Estimates for ideal, clean interfaces

When NbRu (101) (P4/mmm) on TiB2 (0001) (P6/mmm) is calculated with ML-r²SCAN+rVV10, the ideal work of separation (W_sep) is 5.85 J m⁻².